| compound | space group | case | method | remark | result |
|---|---|---|---|---|---|
| In2O3 (0001) (corundum type) covered by Na (110) | - | - | ML-r2SCAN+rVV10 with HSE06 band edges | - | Φ_Bn -0.7 eV |
| CaSc2Te4 | P2/m | - | ML-r²SCAN | - | static k value 18 |
| AgMgSeI | Pca21 | - | ML-r2SCAN+rVV10 | without LO-TO splitting | highest phonon wavenumber at q = 0 (without LO–TO splitting) 297 cm-1 |
| Ag2CdSiTe4 | I-42m | (110) face | ML-r2SCAN+rVV10 | - | E_vac − E_VBM 5.4 eV |
| amorphous Fe58Hf11B31 | - | - | ML-r²SCAN | a learned potential made the glass; the modulus is about 15% above a fully relaxed glass's | modulus of elasticity in tension 187 GPa |
| GaNb4Te4 | P4/m | - | ML-r²SCAN | - | E_f -0.5 eV per atom |
| TlBaF5 | Pbcm | (011) face | ML-r2SCAN+rVV10 | - | surface energy γ 0.6 J/m² |
| tungsten carbide-structured MoC (10−11) covered by Co (0001) | - | - | ML-r2SCAN+rVV10 | this method failed a lab check | interface separation energy 3.9 J/m² |
| Zn2OS | I-42d | F_S defect | ML-HSE06 | further charges may be stable | (+/0) thermodynamic transition level above the valence band edge 2.6 eV |
| P-3m1 Ag2F(10-10) on Fm-3m NaCl(110) | - | - | ML-r2SCAN+rVV10 | this method failed a lab check | work of separation per unit area 0.8 J/m² |
| P42/mnm IrO2 (100) on R-3m PdCoO2 (01-12) | - | - | ML-r2SCAN+rVV10 | this method failed a lab check | work of separation per unit area 2.3 J/m² |
| TiYMg2Ni8 | R3m | - | ML-r²SCAN | - | intraband plasma frequency 2.9 eV |